Machine-learning estimates for known or invented materials.

With ML-r2SCAN, we obtain for Ca and Mo on each other's sites in Ca3MoO6 (space group P21/c) (charge: 0) an energy to exchange two nearby atoms of 3.77 eV.